{"formula": "TiVPo4", "sg": "Pmma, no. 51", "case": "(101) slab", "xc": "ML-r²SCAN+rVV10", "γ_surf [J m-2]": 0.31}
{"formula": "SrZrO3/KTaO3 on YLuO3(001)", "xc": "an ML model of a dielectric-dependent hybrid with spin–orbit coupling", "remark": "this method failed a lab check", "barrier height for electrons going from SrZrO3 to KTaO3 [eV]": -1.87}
{"formula": "C7H5LaO7S", "sg": "P-1", "xc": "ML-HSE06", "estimated bandgap energy [eV]": 4.28}
{"formula": "junction between NaSbO3 and LaScO3 grown on PbZr0.5Ti0.5O3(001)", "xc": "an ML model of a dielectric-dependent hybrid with spin–orbit coupling", "remark": "this method failed a lab check", "barrier height for electrons going from NaSbO3 to LaScO3 [eV]": 3.89}
{"formula": "junction between SrZr0.25Hf0.75O3 and Sr0.5Pb0.5Hf0.25Ti0.75O3 grown on KNbO3(001)", "xc": "an ML model of a dielectric-dependent hybrid with spin–orbit coupling", "remark": "this method failed a lab check", "barrier height for electrons going from SrZr0.25Hf0.75O3 to Sr0.5Pb0.5Hf0.25Ti0.75O3 [eV]": -2.12}
{"formula": "KTaO3(110) (Pm-3m)/MgTi2O5(001) (Cmcm) interface", "xc": "ML-r²SCAN+rVV10", "remark": "this method failed a lab check", "work per unit area to separate the interface into two free surfaces [J m-2]": 1.34}
{"formula": "Pb2Sn3O8", "sg": "C2/m, no. 12", "case": "migration of the lead vacancy, ion charge: 2, path: the easiest", "xc": "ML-HSE06 on a learned potential's paths", "migration barrier [eV]": 1.25}
{"formula": "Cs3IrF6", "sg": "C2/m, no. 12", "xc": "ML-r2SCAN", "estimated bandgap energy [eV]": 3.10}